Output of a DFT surrogate

[ML-r2SCAN+rVV10] (012) orthorhombic C5H7BrO2 surface [P212121]: ionisation energy = 6.10 eV